## Te2ScIn3 (P4/mmm, No. 123)
ML-DFT (r2SCAN) results
lowest plasmon: 13.3 eV